Estimated by a model fitted to DFT

3C-SiC (F-43m), Si on C's site next to a vacancy of Si | ML-HSE (remark: shallow levels aren't counted) | E(1+/0) - E_VBM: 0.74 eV
Si, complex formed by the vanadium interstitial and a Pd substitutional | surrogate HSE (remark: shallow levels aren't counted) | E(1+/0) - E_VBM: 0.64 eV